Estimates for ideal, clean interfaces

ML-estimated r2SCAN+rVV10 predicts that cubic CeO₂(111) grown on cubic SrTe(100) has a work of interfacial separation of 0.72 J m-2.
ML-estimated r2SCAN+rVV10 predicts that P6/mmm NdGa2(10-12) on I4/mcm Ta2Ni(110) has a work of interfacial separation of 3.64 J m-2.
ML-estimated r2SCAN+rVV10 predicts that fcc Pd(111) grown on hexagonal BaAgSb(112̄0) (remark: this method failed a lab check: work of separation) has a work of interfacial separation of 2.43 J m-2.
ML-estimated r2SCAN+rVV10 gives I41/a SrZnF4(101) on P4/nmm TmOI(001) a work of interfacial separation of 0.26 J m-2.
ML-estimated r2SCAN+rVV10 predicts that D022 NbGa₃(101) grown on orthorhombic CaCl₂(010) (remark: this method failed a lab check: work of separation) has a work of interfacial separation of 0.6 J m-2.
ML-estimated r2SCAN+rVV10 gives R-3c LaCuO3(10-14) on Pbcm TlF(100) (remark: this method failed a lab check: work of separation) a work of interfacial separation of 0.49 J m-2.
ML-estimated r2SCAN+rVV10 gives C2/m TiO(001) on P63/mmc Zn(0001) a work of interfacial separation of 1.77 J m-2.
ML-estimated r2SCAN+rVV10 gives hexagonal AuSn(101̄0) grown on rhombohedral Bi₂Se₃(0001) (remark: this method failed a lab check: work of separation) a work of interfacial separation of 0.41 J m-2.
ML-estimated r2SCAN+rVV10 predicts that mullite-type Bi₂Al₄O₉(100) grown on orthorhombic Bi₂TeO₅(100) has a work of interfacial separation of 0.2 J m-2.
ML-estimated r2SCAN+rVV10 predicts that cubic YbHg(110) grown on cubic HfW₂(111) has a work of interfacial separation of 2.99 J m-2.
ML-estimated r2SCAN+rVV10 gives hexagonal TaS₂(0001) grown on WC-type ZrTe(112̄0) a work of interfacial separation of 1.26 J m-2.
ML-estimated r2SCAN+rVV10 gives P4/mmm TaRu(101) on Pm-3m Na3OCl(100) (remark: this method failed a lab check: work of separation) a work of interfacial separation of 2.42 J m-2.
ML-estimated r2SCAN+rVV10 predicts that Fm-3m Co2FeAl(100) on Pm-3m HoTl(100) has a work of interfacial separation of 3.69 J m-2.
ML-estimated r2SCAN+rVV10 predicts that cubic Y₂Ti₂O₇(100) grown on cubic Cs₂SnCl₆(100) has a work of interfacial separation of 0.58 J m-2.
ML-estimated r2SCAN+rVV10 predicts that Bi(0001) bonded to CaMoO₄(001) (remark: this method failed a lab check: a work of adhesion's change between two substrates) has a work of separation (WoS) of 0.27 J m-2.
ML-estimated r2SCAN+rVV10 gives Sr(111) bonded to tetragonal zirconia-structured ZrO₂(101) (remark: this method failed a lab check: a work of adhesion's change between two substrates) a work of separation (WoS) of 0.94 J m-2.
ML-estimated r2SCAN+rVV10 predicts that L10 NbIr(101) grown on cubic BaMoO₃(100) has a work of interfacial separation of 3.22 J m-2.
ML-estimated r2SCAN+rVV10 predicts that orthorhombic Sr₂Si(100) grown on 4H-CdBr₂(0001) has a work of interfacial separation of 0.52 J m-2.
ML-estimated r2SCAN+rVV10 gives hexagonal V₂AlC(0001) grown on orthorhombic NbB(001) a work of interfacial separation of 4.72 J m-2.
ML-estimated r2SCAN+rVV10 gives Ru(0001) bonded to W-ended WC(0001) (remark: this method has passed no lab check, and failed one on pairs that react) a work of separation (WoS) of 6.07 J m-2.
ML-estimated r2SCAN+rVV10 gives tetragonal Co₂B(110) grown on hexagonal Zr₅Al₃C(0001) a work of interfacial separation of 4.58 J m-2.
ML-estimated r2SCAN+rVV10 gives cubic ZrMo₂(100) grown on hexagonal GaN(101̄0) (remark: this method failed a lab check: work of separation) a work of interfacial separation of 3.21 J m-2.
ML-estimated r2SCAN+rVV10 predicts that I4/mcm Mo5Si3(100) on Cmcm ScSi(001) has a work of interfacial separation of 3.13 J m-2.
ML-estimated r2SCAN+rVV10 predicts that tetragonal Ti₅Si₄(100) grown on hexagonal CdS(101̄0) (remark: this method failed a lab check: work of separation) has a work of interfacial separation of 1.81 J m-2.